Al1 B1 Mg1 O4 (space group Pc) by ML-DFT-r2SCAN (remark: without LO-TO splitting) -> highest zone-center phonon 1077 cm⁻¹
Sb1 Zn3 (space group P-6m2), one zinc and one antimony atom with their lattice sites swapped, charge: 0 by ML-DFT-r2SCAN -> energy to exchange two nearby atoms 0.58 eV
Mo1 S6 Ta1 Zr2 (space group P1) by ML-DFT-r2SCAN -> shear modulus 52 GPa
La3 N4 Ni2 Sr1 (space group Amm2), neutral N vacancy, N-rich by ML-DFT (LDA) -> formation energy 1.96 eV
amorphous Fe90Zr10 by ML-DFT-r2SCAN (remark: a learned potential made the glass) -> density 7.54 g/cm³
glassy BaSiSnInOx (Ba:Si:Sn:In = 63:16:15:6) by ML-r2SCAN+rVV10 (remark: a learned potential made the glass) -> density 5.38 g/cm³
SrSnO3(001) with a TiN(001) overlayer by ML-r2SCAN+rVV10 with HSE06 band edges -> electron barrier -0.15 eV
La1 Pa4 Sn12 (space group Im-3) by ML-DFT-r2SCAN -> plasma frequency 2.59 eV